Machine-learning estimates, not calculations

Tl(10$\bar{1}$1)/cubic TaN(100) | surrogate r2SCAN+rVV10 | ideal work of separation (W$_{sep}$) 1.04 J/m^2
perovskite CaSnO$_3$(010)/BaO(100) | surrogate r2SCAN+rVV10 | ideal work of separation (W$_{sep}$) 2.6 J/m^2
Au(110)/Ag$_2$BaSnS$_4$(001) | surrogate r2SCAN+rVV10 (remark: this method failed a lab check: work of separation) | ideal work of separation (W$_{sep}$) 0.9 J/m^2
P63/mcm Hf5Si3(10-10) on F-43m BeS(110) | surrogate r2SCAN+rVV10 (remark: this method failed a lab check: work of separation) | ideal work of separation (W$_{sep}$) 1.6 J/m^2
Ti$_3$Al(20$\bar{2}$1)/InVO$_4$(011) | surrogate r2SCAN+rVV10 (remark: this method failed a lab check: work of separation) | ideal work of separation (W$_{sep}$) 3.28 J/m^2
ZrPtGe(001)/Sr$_2$Ru$_3$O$_{10}$(100) | surrogate r2SCAN+rVV10 | ideal work of separation (W$_{sep}$) 2.27 J/m^2
PtCoO$_2$(11$\bar{2}$0)/MgF$_2$(100) | surrogate r2SCAN+rVV10 (remark: this method failed a lab check: work of separation) | ideal work of separation (W$_{sep}$) 1.03 J/m^2
Cu(110)/PdSi(111) | surrogate r2SCAN+rVV10 | ideal work of separation (W$_{sep}$) 2.85 J/m^2
KNdTe$_2$(0001)/LiO(10$\bar{1}$2) | surrogate r2SCAN+rVV10 | ideal work of separation (W$_{sep}$) 0.83 J/m^2
LiZn(110)/BaAgP(10$\bar{1}$0) | surrogate r2SCAN+rVV10 (remark: this method failed a lab check: work of separation) | ideal work of separation (W$_{sep}$) 0.97 J/m^2
I4/mmm TaNi2(001) on C2/m Nb2Se(001) | surrogate r2SCAN+rVV10 | ideal work of separation (W$_{sep}$) 2.23 J/m^2
R-3m CdCN2(01-12) on Cmc21 Bi2SiO5(100) | surrogate r2SCAN+rVV10 | ideal work of separation (W$_{sep}$) 0.88 J/m^2